Properties predicted by machine learning for materials that may not exist (not calculations).

Calculations on Ir(111) on MgGa2O4(001) (spinel structure) with ML-r2SCAN+rVV10 with HSE06 band edges yield an n-type Schottky barrier height of 2.1 eV.
With ML-r2SCAN, we obtain for Rb<sub>2</sub>IrAgH<sub>6</sub> (space group P-3m1) an effective mass of holes of 7 m_e.
Calculations on Se-site N in NaDySe<sub>2</sub> (space group R-3m) with ML-r2SCAN+rVV10 with HSE06 band edges (remark: further charges may be stable; 4f levels left out) yield a trap level E<sub>t</sub> − E<sub>v</sub> (0/-1) of 0.3 eV.
With ML-HSE06 + spin-orbit coupling, we obtain for Ge/Al0.125Ga0.875As0.25P0.5Sb0.25 on Si0.25Ge0.75(001) (remark: this method failed a lab check) a conduction band offset ΔE<sub>c</sub> (positive if lower in Ge) of 0.2 eV.
Calculations on Ba6ScTcGe9 (space group P-62m) with ML-r2SCAN+D4 yield a bulk modulus K of 45 GPa.
Calculations on MgNiZn<sub>2</sub>O<sub>4</sub> (space group I-42m) with ML-HSE06 yield a predicted band gap E<sub>g</sub> of 2.7 eV.
Calculations on K3Nb2Si4O24 (space group P-1) with ML-r2SCAN+rVV10 yield a predicted band gap E<sub>g</sub> of 1.7 eV.
With ML-r2SCAN+rVV10 with HSE06 band edges, we obtain for Sn(100) on YF3(010) (β-YF3 structure) an n-type Schottky barrier height of 3.7 eV.
With ML-r2SCAN, we obtain for Ta<sub>2</sub>TlBiO<sub>8</sub> (space group Pm) a directionally averaged lattice thermal conductivity κ<sub>l</sub> at 300 K for a monoisotopic composition (Peierls–Boltzmann equation, r2SCAN) of 1.8 W m-1 K-1.
With ML-r2SCAN+rVV10, we obtain for melt-quenched amorphous (ZnO)<sub>0.54</sub>(SiO<sub>2</sub>)<sub>0.3</sub>(WO<sub>3</sub>)<sub>0.16</sub> (remark: a learned potential made the glass) a ΔE<sub>f</sub> of -2.2 eV/atom.
Calculations on NiAl(110) on Si-ended V3Si(111) (A15 structure) with ML-r2SCAN+rVV10 (remark: this method failed a lab check) yield an ideal work of separation of 3.3 J/m².
With ML-r2SCAN, we obtain for a-Ni<sub>89</sub>As<sub>11</sub> (at.%) (remark: a learned potential made the glass) a ΔE<sub>f</sub> of 0.0 eV/atom.